Note: every value here is a machine-learned estimate of the named method's result; none was calculated or measured. Some random noise has been added.

The surrogate HSE06 pair binding energy for the Zr-on-C substitution and Mo on the C sublattice side by side in C (remark: all defects neutral) is 0.0 eV.
Property: binding energy (neutral pair relative to its separate neutral parts, positive if bound); system: the first-neighbour pair formed by the C_Zr substitutional defect and the B interstitial in zircon, ZrSiO4; surrogate HSE06 value: about 4.67 eV.
System: the Cd_Zn substitutional defect with substitutional C on the S site as its nearest neighbour in ZnS (F-43m); functional: surrogate HSE06; binding energy (neutral pair relative to its separate neutral parts, positive if bound): 1.1 eV.
Applied to Ge on the Ca sublattice directly beside a single O interstitial in CaF2 (Fm-3m), surrogate HSE06 gives the neutral binding energy (referenced to the two isolated neutral defects, positive if pairing is favoured) as 6.4 eV.
For Zr at an interstitial site in the first coordination shell of one Ni atom in an interstitial position in anatase TiO2, the surrogate HSE06 pair dissociation energy (energy needed to split the neutral pair into isolated neutral defects) is -0.54 eV.
Question: For a defect pair in TiO2 (I41/amd) with an interstitial Cr atom next to one Cr atom in place of a host Ti atom, what is the pair dissociation energy (energy needed to split the neutral pair into isolated neutral defects) in surrogate HSE06? Answer: 4.0 eV.
For the pair binding strength (energy by which the neutral pair lies below its separate neutral constituents) of the nearest-neighbour pair of a single Co interstitial and the Sr_B substitutional defect in cubic BN, surrogate HSE06 yields 5.0 eV.
Within surrogate HSE06, the defect-defect binding energy for interstitial Na with S substituting for O as its nearest neighbour in θ-Al2O3 (remark: all defects neutral) comes to -0.5 eV.
For the complex binding energy (sum of the two neutral formation energies minus that of the neutral pair) for an adsorbed Zn atom as a nearest neighbour of an adsorbed S atom in monolayer MoS2, the surrogate HSE06 value is 1.85 eV.
In the surrogate HSE06 description of the nearest-neighbour pair of Zn occupying one Mo site and Ge at a site normally held by Mo in monolayer MoSe2 (remark: all defects neutral), the binding energy is 1.1 eV.
